Surrogate-model predictions

Within ML-predicted HSE06, the nearest-neighbour pair of P on the Si sublattice and Fe at a site normally held by Si in low quartz (SiO2) is found to have a binding energy (positive if they attract) (Fermi level at the valence band's top) of -0.63 eV.
The Sb_Sn-Te_O complex in rutile SnO2 was studied in surrogate HSE06, where its binding energy associated with Sb_Sn(+1) + Te_O(+2) → Sb_Sn–Te_O(+3) equals -0.69 eV.
The P_Si-Si_i complex in diamond cubic Si was studied in ML-estimated HSE06, where its pair binding energy (P_Si(+1) + Si_i(-1) → P_Si–Si_i(0)) equals 1.2 eV.
Within ML-estimated HSE06, H at an interstitial site adjacent to a single Fe interstitial in monoclinic Ga2O3 is found to have a complex binding energy with E_F at the host's own trapped hole's level of -0.6 eV.
Within ML-predicted HSE06, one Al atom in place of a host Zr atom directly beside one Zn atom in place of a host Zr atom in monoclinic ZrO2 (space group P21/c) is found to have an energy lowering upon pairing, Al_Zr(0) + Zn_Zr(0) → Al_Zr–Zn_Zr(0) of 1.29 eV.
Be on Si's site next to N on O's site in hafnon, HfSiO4 was studied in estimated HSE06, where its complex binding energy with E_F at the valence band's top equals 3.67 eV.
Substitutional N on the S site in the first coordination shell of the Ti-on-W substitution in 2H-WS2 (space group P63/mmc) was studied in ML-estimated HSE06, where its binding energy (positive if they attract) (N_S(-1) + Ti_W(-2) → N_S–Ti_W(-3)) equals -1.1 eV.
Within surrogate HSE06, the 1NN complex of an interstitial Li atom with interstitial Li in alpha-Ge is found to have a reaction energy gain for Li_i(+1) + Li_i(+1) + 2 e⁻ → Li_i–Li_i(0) of 0 eV.
I occupying one O site in the first coordination shell of Sc at a site normally held by Mg in rock-salt MgO was studied in estimated HSE06, where its binding energy of the complex formed via I_O(+1) + Sc_Mg(+1) → I_O–Sc_Mg(+2) equals -0.37 eV.
A missing hafnium atom next to a chromium interstitial in polar orthorhombic HfO2 was studied in ML-HSE06, where its stabilization energy of the pair in v_Hf(-4) + Cr_i(-1) → v_Hf–Cr_i(-5) equals 0.56 eV.
C on the O sublattice as a nearest neighbour of W occupying one Zr site in Hf0.5Zr0.5O2 in hafnia's polar orthorhombic form, with Hf and Zr in alternate (001) planes was studied in ML-HSE06, where its stabilization energy of the pair in C_O(-2) + W_Zr(+1) → C_O–W_Zr(-1) equals 1.94 eV.
Within surrogate HSE06, the P_O substitutional defect next to the Ga_Al substitutional defect in θ-Al2O3 is found to have a fixed-charge binding energy for Ga_Al(0) + P_O(+1) → Ga_Al–P_O(+1) of 0.19 eV.
Within surrogate HSE06, a complex of iron replacing a gallium atom and manganese replacing a gallium atom in wurtzite GaN (space group P63mc) is found to have an energy released by the reaction Fe_Ga(0) + Mn_Ga(+2) → Fe_Ga–Mn_Ga(+2) of 0.06 eV.
Substitutional Se on the Si site and one P atom in place of a host Si atom on neighbouring sites in zinc-blende SiC was studied in surrogate HSE06, where its binding energy (positive if they attract) (P_Si(+1) + Se_Si(+2) → P_Si–Se_Si(+3)) equals -0.98 eV.
The Ba_C substitutional defect in the first coordination shell of Be on the C sublattice in diamond was studied in estimated HSE06, where its reaction energy gain for Ba_C(+2) + Be_C(0) → Ba_C–Be_C(+2) equals 6.88 eV.
Iodine in place of one arsenic atom paired with titanium in place of one aluminum atom in zinc-blende AlAs was studied in ML-HSE06, where its charge-conserving binding energy for I_As(+2) + Ti_Al(+1) → I_As–Ti_Al(+3) equals -0.57 eV.
The C_O-Ga_O pair in rutile GeO2 (space group P42/mnm) was studied in ML-estimated HSE06, where its binding energy (positive if they attract) (C_O(0) + Ga_O(+3) → C_O–Ga_O(+3)) equals 3.27 eV.
Yttrium in place of one lanthanum atom beside antimony in place of one lanthanum atom in hexagonal La2O3 was studied in ML-HSE06, where its pair binding energy (Sb_La(-2) + Y_La(-1) → Sb_La–Y_La(-3)) equals 0.08 eV.
Within surrogate HSE06, the nearest-neighbour configuration of an interstitial H atom and Mn at an interstitial site in wurtzite ZnO is found to have a binding energy, neutral complex from neutral partners of 0.38 eV.
The first-neighbour pair formed by one W atom in place of a host Sn atom and Na on the Sn sublattice in α-SnO (space group P4/nmm) was studied in estimated HSE06, where its binding energy at E_F = the valence band's top equals 0.59 eV.
The I_As-Sc_Ga pair in ZB GaAs was studied in ML-predicted HSE06, where its pair binding energy for a Fermi level at the conduction band's bottom equals 0.32 eV.
Nb on Al's site next to Sn on Al's site in wurtzite AlN (space group P63mc) was studied in estimated HSE06, where its energy lowering upon pairing, Nb_Al(+2) + Sn_Al(+1) → Nb_Al–Sn_Al(+3) equals -1.02 eV.
Within surrogate HSE06, the Cd_Ga-F_O complex in InGaZnO4 (space group P2/m) (an ordered alloy) is found to have a neutral binding energy of 3.05 eV.
A complex of a Be atom occupying a Mo site and a vacancy on the S site in 2H-MoS2 was studied in estimated HSE06, where its binding energy (positive if they attract) (Fermi level at the valence band's top) equals 1.69 eV.
The Ga-on-Si substitution and a single Ni interstitial side by side in SiGe, ordered as zinc blende (the real alloy is random) was studied in ML-HSE06, where its binding energy at E_F = the conduction band's bottom equals 0.11 eV.
Mn at an interstitial site and the Ta-on-Y substitution side by side in bixbyite Y2O3 was studied in estimated HSE06, where its binding energy in the neutral charge state equals 0.92 eV.
One Ga atom in place of a host Si atom and Mg on the Si sublattice on neighbouring sites in sinoite (Si2N2O) was studied in ML-estimated HSE06, where its E_B (neutral) equals 0.98 eV.
Within estimated HSE06, the nearest-neighbour configuration of one Cl atom in an interstitial position and the C_In substitutional defect in bixbyite In2O3 (space group Ia-3) is found to have a binding energy (attraction positive) for C_In(+1) + Cl_i(+1) + e⁻ → C_In–Cl_i(+1) of 0.96 eV.